Estimated by a model fitted to DFT

monoclinic HfS3 (001) on trigonal Ge2Sb2Te5 (0001) by estimated r²SCAN+rVV10 => work of separation 0.28 J/m²
tetragonal RuO2 (110) on hexagonal NdGa2 (0001) by estimated r²SCAN+rVV10 => work of separation 4.6 J/m²
cubic Ni (111) on cubic Ca (100) by estimated r²SCAN+rVV10 => work of separation 2.63 J/m²
cubic Pt (100) on rhombohedral Pd20Te7 (01-12) by estimated r²SCAN+rVV10 => work of separation 3.12 J/m²
monoclinic NbSb2 (10-1) on monoclinic TaTe2 (20-1) by estimated r²SCAN+rVV10 => work of separation 0.47 J/m²
C2/m Ga4GeO8(001) on Fm-3m SrS(100) by estimated r²SCAN+rVV10 => work of separation 0.9 J/m²
Im-3m Li(110) on P4/nmm TmOI(001) by estimated r²SCAN+rVV10 (remark: this method failed a lab check: work of separation) => work of separation 0.72 J/m²
I4/mmm TaNi2(001) on Fm-3m Co2FeGa(100) by estimated r²SCAN+rVV10 => work of separation 4.52 J/m²
CuAu(101) on Ta-ended Ta2AlC(0001) (211 MAX structure) by estimated r²SCAN+rVV10 (remark: this method has passed no lab check, and failed one on pairs that react) => work of separation 3.93 J/m²
tetragonal Ti3Ge (110) on rhombohedral Ga2O3 (01-12) by estimated r²SCAN+rVV10 (remark: this method failed a lab check: work of separation) => work of separation 3.11 J/m²
R-3m PtTe(0001) on Pm-3n V3Si(100) by estimated r²SCAN+rVV10 => work of separation 2.2 J/m²
cubic TiW (100) [bcc (100)] on cubic LiCl (100) by estimated r²SCAN+rVV10 (remark: this method failed a lab check: work of separation) => work of separation 0.53 J/m²
orthorhombic RuB2 (001) on TaN (10-11) (P-6m2) by estimated r²SCAN+rVV10 => work of separation 3.8 J/m²
tetragonal FePt (101) on cubic SrTe (100) by estimated r²SCAN+rVV10 (remark: this method failed a lab check: work of separation) => work of separation 1.2 J/m²
I4/mmm In(001) on P21/c Ag2SiS3(001) by estimated r²SCAN+rVV10 (remark: this method failed a lab check: work of separation) => work of separation 0.58 J/m²
cubic ScB12 (110) on orthorhombic VB (010) by estimated r²SCAN+rVV10 => work of separation 5.78 J/m²